Neural-network predictions:

We ran ML-r2SCAN on hexagonal NiBaO2(11-20) (space group P63/mmc) (from the bulk band edges) and found that its VBM depth below vacuum is 3.2 eV.

When Cs3La2YSe6 (space group C2/m) is calculated with ML-r²SCAN+rVV10, the hole effective mass is 1.1 m_0.

We ran ML-r2SCAN on orthorhombic Pt2V4TaN3 (space group Immm) and found that its G is 137 GPa.

When Cl_O in trigonal WAlBiO6 (space group P3) is calculated with an ML model of the study of a defect (r²SCAN, against HSE06's band edges) (remark: further charges may be stable), the ΔHf of the defect at EF = E_VBM + Eg/2 in its most favorable growth limit is 1.3 eV.

When Cd(0001) in contact with MoO2(−101) is calculated with ML-r²SCAN+rVV10 (remark: this method failed a lab check), the ideal work of separation (W_sep) is 0.6 J/m².

We ran ML-r2SCAN on tetragonal TaZrAs (space group I4/mmm) and found that its G is 70 GPa.

We ran ML-r2SCAN on rhombohedral Rh12CuGa9Zn4Nb2 (space group R3) and found that its Drude plasma energy ħΩ_p is 2.6 eV.

When the Ga0.875In0.125N/In0.125Al0.3125Ga0.5625N interface on a (10−10) Al0.1875Ga0.8125N substrate is calculated with ML-HSE06 + spin-orbit coupling (remark: this method failed a lab check), the electron barrier from In0.125Ga0.875N into In0.125Al0.3125Ga0.5625N is 0.3 eV.

We ran ML-r²SCAN+rVV10 with HSE06 band edges on orthorhombic CsPbBr3(010) covered by hexagonal CaTa4O11(10-12) and found that its hole barrier from CaTa4O11 into CsPbBr3 is -2.5 eV.

We ran ML-r2SCAN on amorphous Al0.83Y0.17O1.5 (remark: a learned potential made the glass) and found that its static relative permittivity εr is 10.

We ran ML-r²SCAN on a learned potential's paths on interstitial zinc (Zn_i) diffusion in orthorhombic Fe3Zn6Mg3As3SO20 (space group Pnma) (ion charge: 2, path: the easiest) and found that its migration barrier is 0.5 eV.

We ran ML-r2SCAN on triclinic VLu3O7 (space group P-1) and found that its ion-clamped dielectric constant is 4.6.

We ran ML-r2SCAN on C13H20O4 (space group C2) and found that its me* is 8 m_0.

We ran ML-r2SCAN on tetragonal RuMn2Cr (space group P4/mmm) and found that its E_form is -0.1 eV/atom.

We ran ML-r²SCAN+rVV10 on cubic Si(110) on a rhombohedral LiTaO3(11-20) substrate (remark: this method failed a lab check) and found that its separation work is 1.8 J/m².

When C and O on each other's sites in C6H11NO4 (space group C2) (charge: 0) is calculated with ML-r2SCAN, the close anti-site pair energy is 2.8 eV.

When tetragonal Ir3Co3Al4Ti8(101) (space group P4/nbm) is calculated with ML-r2SCAN, the vacuum work function is 4.0 eV.

We ran ML-r2SCAN on amorphous W65Al13La13B9 (remark: a learned potential made the glass) and found that its per-atom formation energy is 0.3 eV/atom.

When amorphous Ta0.68Si0.25Sr0.07O1.79N0.32 is calculated with ML-r2SCAN (remark: a learned potential made the glass), the ΔE_form is -2.6 eV/atom.

We ran ML-r2SCAN on the (10-11) surface of ZrGa2B6 (space group P6/mmm) and found that its specific surface energy is 1.4 J/m².

When orthorhombic TaCa5N4F2 (space group Pccn) is calculated with ML-HSE06, the estimated electronic band gap is 0.2 eV.

When V_Zn in orthorhombic ZnLi2GeTe4 (space group Pmn21) (in the growth environment that most promotes this defect) is calculated with ML-r²SCAN with HSE06 band edges (remark: further charges may be stable), the ΔHf (EF = E_VBM + Eg/2) is 1.0 eV.

When tetragonal EuSe4In2Ge4 (space group I-42m) is calculated with ML-r2SCAN (remark: without LO-TO splitting), the ω_max(Γ) is 232 cm-1.

We ran ML-r2SCAN on BP(110) contacted by Hf3Rh5 and found that its energy per unit interface area is 1.5 J/m².

When Sc2RuGe (space group P4/mmm) is calculated with ML-r2SCAN, the bulk elastic modulus is 120 GPa.

When tetragonal Na2TeBr6 (space group I4/m) is calculated with ML-HSE06, the estimated electronic band gap is 3.0 eV.

We ran ML-r²SCANh on monoclinic Ga8In3ScP12O48 (space group Pc) and found that its ion-clamped dielectric constant is 2.8.

We ran ML-r²SCAN+rVV10 on monoclinic CuNbO3(110) on a monoclinic Al2O3(100) substrate (remark: this method failed a lab check) and found that its separation work is 0.8 J/m².

We ran ML-HSE06 on cubic Ag5Cu5TiZr (space group F-43m) and found that its estimated electronic band gap is 0.0 eV.

When an orthorhombic PtGe(101)/monoclinic Cu2SiSe3(010) Schottky contact is calculated with ML-r²SCAN+rVV10 with HSE06 band edges (remark: this method failed a lab check), the electron Schottky barrier is 0.8 eV.

We ran ML-r²SCAN+rVV10 with HSE06 band edges on cubic CsAu(110) covered by tetragonal HgCdTe2(100) [zincblende (110)], lattice match 2 and found that its hole barrier from HgCdTe2 into CsAu is 0.0 eV.

We ran ML-r2SCAN on orthorhombic Au2Pt3Mn3 (space group Cmmm) and found that its estimated electronic band gap is 0.0 eV.